Output of a DFT surrogate for materials that may not exist (not calculations):

ML-r²SCAN gives the (100) surface of In8AuGa7O24 (space group C2/c) a surface energy per unit area of 1.1 J/m2. ML-r²SCAN predicts that Ca3Sc3Al5Pt (space group C2221) has an E_form of -0.5 eV per atom. ML-r²SCAN gives a neutral vacancy on the lanthanum sublattice (VLa) in La8ZnGa2 (space group C2/m, no. 12) (La-rich growth conditions) an E_f of 1.0 eV. ML-r²SCAN with HSE06 band edges gives a vacancy on the aluminum sublattice (VAl) in LuAl7N8 (space group Cm, no. 8) (remark: further charges may be stable) an acceptor ionization energy (0/-) of 1.6 eV. ML-r²SCAN+rVV10 predicts that the (100) surface plane of BaPtSb2 (space group Pnma, no. 62) has a surface energy per unit area of 0.7 J/m2. ML-r²SCAN+rVV10 gives the (10-2) surface plane of P3AsTe6 (space group P21/m, no. 11) an IP of 4.7 eV. ML-r²SCAN gives a neutral vacancy on the aluminum sublattice (VAl) in NbPt9Al2 (space group P4/mmm, no. 123) (Al-rich growth conditions) an E_f of 3.2 eV. ML-r²SCAN gives the (311) surface plane of C15 ScCo2 a WF of 3.8 eV. ML-GGA-PBEsol predicts that Sr3Y9Ga2Ru4 (space group F-43m, no. 216) has a room-temperature resistivity of 170 μΩ-cm. ML-r²SCAN predicts that amorphous As40Te37Ge23 (remark: a learned potential made the glass) has a static dielectric constant ε_0 of 20. an ML model of a dielectric-dependent hybrid with spin–orbit coupling predicts that the Ba0.5Pb0.5Zr0.25Ti0.75O3/LaAlxY1−xO3 (x = 0.5) heterojunction, pseudomorphic on Ba0.5Sr0.5TiO3(001) (remark: this method failed a lab check) has an electron barrier from Ba0.5Pb0.5Zr0.25Ti0.75O3 into LaAl0.5Y0.5O3 of 3.3 eV. ML-r²SCAN with HSE06 band edges gives a Sc5Si3/Si(110) Schottky junction (remark: this method failed a lab check) a barrier height Φ_Bn of 0.3 eV. ML-r²SCAN predicts that ScHfRuSb (space group I4mm, no. 107) has a plasma frequency ω_p of 2.1 eV. ML-r²SCAN gives NaAsP2O7 (space group P21/c) a shear modulus of 20 GPa. ML-r²SCAN with HSE06's shift predicts that amorphous ZrO2–La2O3–HfO2–SiO2 (53.7 mol% ZrO2, 22 mol% La2O3, 17.1 mol% HfO2, 7.3 mol% SiO2) (remark: a learned potential made the glass; this method failed a lab check) has an estimated band gap energy by the Tauc method of 5.3 eV. ML-r²SCAN+rVV10 predicts that Re(0001)/Sr2TiO4(001) (remark: this method failed a lab check) has an interfacial work of separation of 1.1 J/m2. ML-r²SCAN gives the (100) surface plane of strontium gallate (SrGa2O4) (space group I-42d, no. 122) a *H2O adsorption energy ΔE from r2SCAN of -1.2 eV. ML-r²SCAN predicts that a TaRh3/AlSb(110) Schottky junction has an interface energy of 0.3 J/m2. ML-r²SCAN predicts that Na2YHfNi4P4 (space group P-6m2) has an estimated E_g of 0.0 eV. ML-r²SCAN+rVV10 gives C9H3O3 (space group C2/c, no. 15) a m_e* of 3 m0. ML-DD-RSH-CAM with spin-orbit coupling gives Zn2WO5 (space group P21212, no. 18) an estimated E_g of 5.2 eV. ML-r²SCAN+rVV10 predicts that a Ho(0001)/LaN(100) stack (remark: this method failed a lab check) has an interfacial work of separation of 2.0 J/m2. ML-r²SCAN gives the (-112) surface of Ba3SnGe2As6 (space group P1) an IP of 4.0 eV. ML-r²SCAN+rVV10 with HSE06 band edges gives the SrBiO3(10-1)/CuGaSe2(110) interface a hole barrier from SrBiO3 into CuGaSe2 of -0.5 eV. ML-r²SCAN+rVV10 gives the (10-2) surface plane of YAuGeTe3 (space group P21/m, no. 11) (from the bulk band edges) an IP of 4.9 eV. ML-r²SCAN+rVV10 gives amorphous C24Si76 (2.644 g/cc) (remark: a learned potential made the glass) a ΔE_f of 0.2 eV per atom. ML-r²SCAN gives the Al host with Re solute at T = 400 K a free energy change per solute atom on segregation from the bulk to grain boundaries of -0.3 eV. ML-r²SCAN gives Sr(N3)Br (space group P21/m) (remark: without LO-TO splitting) a top zone-centre optical mode of 2238 cm-1. ML-r²SCAN+U+rVV10 gives SrCaCuO2I2 (space group P4nc) an estimated E_g of 1.0 eV. ML-r²SCAN predicts that Cu7In(V2O7)4 (space group P3, no. 143) has an E_form of -1.9 eV per atom. ML-r²SCAN+rVV10 gives C15H22N2 (space group P21, no. 4) an E_form of -0.1 eV per atom. ML-r²SCAN+rVV10 predicts that a WS2(0001)/cubic ZnS(110) stack (remark: this method failed a lab check) has an interfacial work of separation of 0.3 J/m2.